Surrogate-model predictions

* cubic Pd3Sn(100)/tetragonal LaCuOS(001): estimated r²SCAN+rVV10 (remark: this method failed a lab check: work of separation) work of separation 2.52 J/m²
* Ag(001)/VSi2(0001) (C40 structure) interface: estimated r²SCAN+rVV10 (remark: this method has passed no lab check, and failed one on pairs that react) work of separation 2.13 J/m²